Au2 Ba8 Rh1 (No. 12)
functional: ML-r2SCAN
Drude plasma frequency: 1.65 eV

Mg8 Ni1 Rh5 (No. 82)
functional: ML-r2SCAN
Drude plasma frequency: 3.49 eV

Co2 Fe1 Ni1 (No. 164)
functional: ML-r2SCAN
Drude plasma frequency: 7.09 eV

Rh2As (Fddd)
functional: ML-r2SCAN
Drude plasma frequency: 3.64 eV

B1 Hf3 O1 (No. 62)
functional: ML-r2SCAN
ħω_p (r²SCAN): 3.07 eV

Al1 Ge2 Ru3 Sc3 (No. 189)
functional: ML-r2SCAN
Drude plasma frequency: 3.10 eV

Cu1 Ir3 La3 (No. 63)
functional: ML-r2SCAN
Drude plasma frequency: 2.62 eV

SmRh2Sn4 (Pnma)
functional: ML-r2SCAN
Drude plasma frequency: 3.01 eV